# A fitted model's guesses for known or invented materials (not calculations)

* CsFI2H2 (P21/c): ML-r²SCAN with spin–orbit coupling conduction-electron spin splitting 0 meV
* Al₃Zn₃Ge₂SbO₁₄ (P321): ML-r²SCAN with spin–orbit coupling conduction-electron spin splitting 0 meV
* NiZr₂S₄ (Cm): ML-r²SCAN with spin–orbit coupling conduction-electron spin splitting 2 meV
* Mo₇H₆P₂O₈ (C2): ML-r²SCAN with spin–orbit coupling conduction-electron spin splitting 1 meV